# Values estimated by a neural network for real and hypothetical materials (not calculations)

Q: What does ML-r²SCAN give for Sr3Ag (P4/mmm)?
A: The elastic tensor component C<sub>66</sub> is 10.4 GPa.

Task: estimate the ML-r²SCAN result for V3PdNb4 (Pmmm).
Answer: elastic tensor component C<sub>66</sub> 47.0 GPa

Task: estimate the ML-r²SCAN result for tetragonal YCo<sub>2</sub>SiP (I4mm).
Answer: elastic tensor component C<sub>66</sub> 101.9 GPa

Task: estimate the ML-r²SCAN result for Er2Ru3Ge5 (Ibam).
Answer: elastic tensor component C<sub>66</sub> 84.2 GPa

Q: What does ML-r²SCAN give for tetragonal Ti<sub>3</sub>V<sub>3</sub>Rh<sub>2</sub>C<sub>2</sub> (titanium vanadium rhodium carbide) (I4<sub>1</sub>/amd)?
A: The elastic tensor component C<sub>66</sub> is 123.0 GPa.

Task: estimate the ML-r²SCAN result for monoclinic Lu<sub>2</sub>Tl<sub>2</sub>Mo<sub>3</sub>WO<sub>16</sub> (P2<sub>1</sub>/m).
Answer: elastic tensor component C<sub>66</sub> 23.6 GPa

Q: What does ML-r²SCAN give for tetragonal ordered Hg<sub>0.5</sub>Mg<sub>0.5</sub>S (P-4m2)?
A: The elastic tensor component C<sub>66</sub> is 12.0 GPa.

Q: What does ML-r2SCAN+rVV10 give for orthorhombic Ag<sub>2</sub>HgSI<sub>2</sub> (Cmc2<sub>1</sub>)?
A: The elastic tensor component C<sub>66</sub> is 4.8 GPa.

Q: What does ML-r2SCAN+U and HSE06 give for monoclinic HfAl<sub>6</sub>SnO<sub>16</sub> (hafnium aluminum tin oxide) (C2/c)?
A: The elastic tensor component C<sub>66</sub> is 135.0 GPa.

Q: What does ML-r²SCAN give for tetragonal intermetallic Mn<sub>6</sub>IrPt<sub>5</sub> (P4/mmm)?
A: The elastic tensor component C<sub>66</sub> is 91.9 GPa.

Q: What does ML-r2SCAN+rVV10 give for orthorhombic In<sub>3</sub>SbS<sub>2</sub> (Pmn2<sub>1</sub>)?
A: The elastic tensor component C<sub>66</sub> is 23.3 GPa.

Q: What does ML-r²SCAN give for monoclinic LaZr<sub>2</sub>Ge<sub>3</sub>MoP<sub>6</sub>W<sub>2</sub> (Pm)?
A: The elastic tensor component C<sub>66</sub> is 109.5 GPa.

Task: estimate the ML-r²SCAN result for tetragonal Ni<sub>9</sub>O<sub>2</sub>(PO<sub>4</sub>)<sub>4</sub>(OH)<sub>2</sub> (I4/mcm).
Answer: elastic tensor component C<sub>66</sub> 67.4 GPa

Q: What does ML-r²SCAN give for tetragonal intermetallic SrRhMg<sub>3</sub> (P4/nmm)?
A: The elastic tensor component C<sub>66</sub> is 18.1 GPa.

Q: What does ML-r²SCAN give for orthorhombic intermetallic Ti<sub>5</sub>Co<sub>6</sub>Sc (Immm)?
A: The elastic tensor component C<sub>66</sub> is 90.7 GPa.

Task: estimate the ML-r²SCAN result for orthorhombic KH<sub>2</sub>F<sub>3</sub> (P2<sub>1</sub>2<sub>1</sub>2<sub>1</sub>).
Answer: elastic tensor component C<sub>66</sub> 10.3 GPa

Q: What does ML-r²SCAN give for triclinic Cs<sub>2</sub>Li<sub>2</sub>GeO<sub>4</sub> (P-1)?
A: The elastic tensor component C<sub>66</sub> is 21.3 GPa.

Task: estimate the ML-r²SCAN result for orthorhombic intermetallic CrCoRuGa (Pmmm).
Answer: elastic tensor component C<sub>66</sub> 136.2 GPa

Q: What does ML-r2SCAN+rVV10 give for monoclinic Y<sub>6</sub>Si<sub>2</sub>Te<sub>3</sub>S (C2/m)?
A: The elastic tensor component C<sub>66</sub> is 40.5 GPa.

Q: What does ML-r²SCAN give for monoclinic intermetallic Mg<sub>3</sub>Ga<sub>2</sub>Sn<sub>2</sub> (C2/m)?
A: The elastic tensor component C<sub>66</sub> is 17.0 GPa.

Q: What does ML-r²SCAN give for NiScSi2 (P21/m)?
A: The elastic tensor component C<sub>66</sub> is 84.1 GPa.

Q: What does ML-r²SCAN give for monoclinic PbSr<sub>2</sub>HfO<sub>6</sub> (lead strontium hafnium oxide) (P2<sub>1</sub>/c)?
A: The elastic tensor component C<sub>66</sub> is 79.8 GPa.

Task: estimate the ML-r2SCAN+U+rVV10 result for monoclinic N<sub>2</sub>H<sub>7</sub>MnO<sub>8</sub>Cr (P2<sub>1</sub>/c).
Answer: elastic tensor component C<sub>66</sub> 16.1 GPa

Q: What does ML-r2SCAN+U give for triclinic Lu<sub>5</sub>Te<sub>2</sub>O<sub>12</sub> (P1)?
A: The elastic tensor component C<sub>66</sub> is 65.4 GPa.

Q: What does ML-r²SCAN give for monoclinic CaBeFe<sub>2</sub>Ge<sub>2</sub>N (C2/m)?
A: The elastic tensor component C<sub>66</sub> is 57.4 GPa.

Q: What does ML-r²SCAN give for tetragonal H<sub>2</sub>AuF (P4/mmm)?
A: The elastic tensor component C<sub>66</sub> is 17.5 GPa.

Task: estimate the ML-r²SCAN result for Ta6TiMo5 (Immm).
Answer: elastic tensor component C<sub>66</sub> 61.3 GPa

Q: What does ML-r²SCAN give for Ba3MnIn8As6Ru6 (P-1)?
A: The elastic tensor component C<sub>66</sub> is 44.0 GPa.

Q: What does ML-r²SCAN give for orthorhombic ordered ZrAl<sub>2.75</sub>Ga<sub>0.25</sub> (Pmmm)?
A: The elastic tensor component C<sub>66</sub> is 101.8 GPa.

Q: What does ML-r²SCAN give for Ba2Ni2Ag3 (C2/m)?
A: The elastic tensor component C<sub>66</sub> is 18.6 GPa.

Task: estimate the ML-r²SCAN result for orthorhombic intermetallic Ca<sub>2</sub>La<sub>3</sub>Sn (Pmm2).
Answer: elastic tensor component C<sub>66</sub> 20.0 GPa

Q: What does ML-r²SCAN give for K2GeSe3 (P-1)?
A: The elastic tensor component C<sub>66</sub> is 7.2 GPa.